compound	space group	case	functional	surface energy [J m⁻²]
CrNa₃O₄	P2₁	(001) slab	ML-r²SCAN	0.44
TcRhGa	I4mm	(102) surface	ML-r²SCAN	2.01
Li5Mg2TiP7	Pna21	(102) surface	ML-r²SCAN	0.63
CuSnAs2	Pmn21	(210) surface	ML-r²SCAN+rVV10	0.71
Zn₂Hf₃Sr₃O₃	Pm	(001) slab	ML-r²SCAN	0.62
HfNi₄Ba	F4̄3m	(100) slab	ML-r²SCAN	0.79
YSnGe	Cmcm	(131) surface	ML-r²SCAN	0.90
Ca₂B₂O₅	Pmm2	(011) slab	ML-r²SCAN	0.76